Estimated by a model fitted to DFT

crystal & symmetry & case & method & remark & result \\
\hline
α-Al2O3 & - & Ge_Al-Cu_i pair & surrogate HSE06 & shallow levels aren't counted & ε(0/-2) measured down from the conduction band edge 1.04 eV \\
bulk 2H-WSe2 & - & one B atom in place of a host W atom adjacent to a single Nb atom replacing W & ML-HSE06 & shallow levels aren't counted & CBM-referenced depth of ε(-1/-2) 0.77 eV \\
diamond cubic Si & Fd-3m & Ag_Si-F_i pair & ML-predicted HSE06 & shallow levels aren't counted & +1/0 thermodynamic level below the CBM 0.7 eV \\
monoclinic Ga2O3 & - & N substituting for O and the La-on-Ga substitution side by side & ML-estimated HSE06 & shallow levels aren't counted & +3/+2 level below the conduction band minimum 3.32 eV \\
wurtzite AlN & P63mc & complex of S in place of one N atom and interstitial K & estimated HSE06 & shallow levels aren't counted & CBM-referenced depth of ε(+2/+1) 1 eV \\
monoclinic HfO2 & P21/c & F substituting for O immediately neighbouring the As-on-O substitution & ML-estimated HSE06 & shallow levels aren't counted & energy of the +6/+4 transition below the conduction band bottom 4.2 eV \\
quartz (SiO2) & P3221 & nearest-neighbor pair of a Si atom occupying an O site and F in place of one O atom & ML-estimated HSE06 & shallow levels aren't counted & +1/0 thermodynamic level below the CBM 4.44 eV \\
BN & F-43m & complex of interstitial iron and an extra, interstitial hydrogen atom & surrogate HSE06 & shallow levels aren't counted & transition level below conduction band (+3/+2) 5.17 eV \\
InGaZnO4 & P2/m & B at a site normally held by Ga directly beside the F interstitial, an ordered alloy & estimated HSE06 & shallow levels aren't counted & +1/0 level below the conduction band minimum 2.29 eV \\
zinc-blende GaP & - & Al_Ga-Be_i complex & ML-estimated HSE06 & shallow levels aren't counted & +2/0 thermodynamic level below the CBM 1.03 eV \\
zinc-blende ZnS & F-43m & C_Zn-Sc_Zn complex & surrogate HSE06 & shallow levels aren't counted & E_C − ε(+1/-1) 0.93 eV \\
B4 ZnO & - & V_Zn-Fe_i complex & ML-predicted HSE06 & shallow levels aren't counted & ε(+1/0) measured down from the conduction band edge 1.57 eV \\